Provenance: each value below was estimated by a machine-learned model emulating the named method, and none was calculated or measured. Some random noise has been added.

The binding energy (neutral pair relative to its separate neutral parts, positive if bound) that ML-HSE06 assigns to Sr substituting for Si immediately neighbouring the N interstitial in 4H-SiC is 1.4 eV.
The ML-HSE06 pair dissociation energy (energy needed to split the neutral pair into isolated neutral defects) for the first-neighbour pair formed by the H_i defect and Pt substituting for Ge in rutile GeO2 is about 3.11 eV.
Estimated defect binding energy (pair and separate parts all uncharged, positive means bound) for Cl at a site normally held by C immediately neighbouring interstitial vanadium in 3C-SiC (ML-HSE06): about 0.6 eV.
The value we adopt for the ML-HSE06 defect-pair binding energy of monolayer MoTe2 with an empty Mo lattice site sitting right next to an adsorbed Ru atom (remark: all defects neutral) is 3.7 eV.
ML-HSE06 predicts the pairing energy (isolated neutral defects minus neutral pair, positive if bound) for a defect pair in HfO2 (Pca21) with the B_Hf substitutional defect next to Ag on the Hf sublattice to be 0.76 eV.
Entry for the Te_As substitutional defect paired with N on the As sublattice at nearest-neighbour distance in AlAs (F-43m) (remark: all defects neutral): ML-HSE06 pair binding energy = about 1.02 eV.
The ML-HSE06 value of the defect-pair binding energy (all species neutral, positive for attraction) for a complex of interstitial Mo and the Hf interstitial at nearest-neighbour separation in bixbyite In2O3 is -0.52 eV.
Method: ML-HSE06; property: pair binding strength (energy by which the neutral pair lies below its separate neutral constituents); structure: a pair of adjacent defects in monolayer MoS2 comprising Te substituting for S and substitutional Si on the Mo site; value: about 0.70 eV.
According to ML-HSE06, the pairing energy (isolated neutral defects minus neutral pair, positive if bound) for a defect pair in ZnSe (F-43m) with B at an interstitial site next to an interstitial Pd atom equals 2.1 eV.
Density functional theory with ML-HSE06 puts the neutral-pair binding energy (positive when the pair is more stable than its separate neutral parts) for a pair of adjacent defects in ZrO2 (P21/c) comprising W occupying one Zr site and Sr substituting for Zr at about 1.9 eV.
The neutral-pair binding energy (positive when the pair is more stable than its separate neutral parts) for interstitial Fe and a single Ga atom replacing Ge in adjacent positions in the rutile GeO2 lattice, according to ML-HSE06, is about 3.76 eV.
Method: ML-HSE06; property: pair binding energy (neutral charge states, negative if unbound); structure: one Sb atom in place of a host Ti atom adjacent to the O vacancy in rutile TiO2; value: 0.3 eV.
[ML-HSE06] The pairwise binding energy for the defect formed when the Sc vacancy captures the Au interstitial in bixbyite Sc2O3 (remark: all defects neutral) is 6.4 eV.
For the defect-defect binding energy of the nearest-neighbour configuration of As on the N sublattice and Pd at a site normally held by Ga in wurtzite GaN (remark: all defects neutral), ML-HSE06 yields 1.95 eV.
The ML-HSE06 result for the binding energy of substitutional Cd on the Zn site with the Na_Zn substitutional defect as its nearest neighbour in zinc-blende ZnTe (remark: all defects neutral) is 0.69 eV.
